A fitted model's guesses for materials that may not exist.

When Al4 Co2 Mn1(111) surface (space group P4/mmm) is calculated with ML-r2SCAN, the work function is 4.28 eV.

We ran ML-HSE06 on the (001) surface of Fr2BeH4 (space group Pnma) (from the bulk band edges) and found that its ionization energy is 4.87 eV.

We ran ML-r2SCAN on V3Pd on amorphous SiO2 (remark: a learned potential made the glass; this method failed a lab check) and found that its effective work function is 4.17 eV.

We ran ML-r2SCAN on a dilute Au solute in Ta (space group Im-3m) and found that its heat of solution from its element is -0.37 eV.

We ran ML-r2SCAN on Ca8 Sn4 Zn1 (space group P-62m) and found that its shear modulus is 24.2 GPa.

We ran ML-r2SCAN with hybrid band edges on amorphous P0.5Sc0.5O1.71N0.19 on monolayer MoS2 (remark: a learned potential made the glass; this method failed a lab check) and found that its electron barrier is 2.71 eV.

We ran ML-RPBE on Au3 Ge2 Ni8 Sb1 Sn4(010) surface (space group Cmcm) and found that its adsorption energy of OH by RPBE is 0.79 eV.

We ran ML-r2SCAN on Ca2GdMg4In3S8 (space group P-1) (remark: without LO-TO splitting) and found that its highest zone-center phonon frequency is 363 cm-1.

We ran ML-r2SCAN+rVV10 on amorphous Si86Co8B6 oxynitride with 66% N (remark: a learned potential made the glass) and found that its Young's modulus is 188 GPa.

When O on the F site in B2 F2 Ge1 O4 (space group Pnma) is calculated with ML-r2SCAN with HSE06 band edges (remark: further charges may be stable), the transition level above valence band (0/-1) is 3.14 eV.

We ran ML-r2SCAN with HSE06 band edges on Er<sub>3</sub>Si<sub>5</sub> deposited on AlGaN<sub>2</sub>(0001) (remark: this method failed a lab check; 4f levels left out) and found that its electron barrier is 1.46 eV.

When Hg1 O4 S1 (space group P2/c) is calculated with ML-HSE06 (remark: without LO-TO splitting), the highest zone-center phonon frequency is 1233 cm-1.

We ran ML-HSE06 on Al1 K1 Sb4 (space group Pnma) and found that its estimated band gap is 0.83 eV.

When Si<sub>0.85</sub>Al<sub>0.15</sub>O<sub>1.73</sub>N<sub>0.13</sub> glass is calculated with ML-r2SCAN (remark: a learned potential made the glass), the formation energy is -2.77 eV/atom.

We ran ML-r2SCAN on CaLaAl (space group C2/m) and found that its formation energy is -0.26 eV/atom.

When Ca5YAu6 (space group Immm) is calculated with ML-r2SCAN, the shear modulus is 23.8 GPa.